Estimates for ideal, clean interfaces

Within ML-estimated r2SCAN+rVV10, Pd(111) on NaTaO3(120) (orthorhombic perovskite structure) (remark: this method failed a lab check: a work of adhesion's change between two substrates) is found to have a work of separation of 0.83 J/m².

Within ML-estimated r2SCAN+rVV10, fcc Ac(100) on a cubic VN(100) substrate is found to have a work of separation of 1.84 J/m².

tetragonal BaWO4(001) on a cubic MgAl2O4(100) substrate was studied in ML-estimated r2SCAN+rVV10, where its work of separation equals 1.94 J/m².

Pbcn W2C(101) on P-3m1 PdTe2(0001) was studied in ML-estimated r2SCAN+rVV10, where its work of separation equals 2.62 J/m².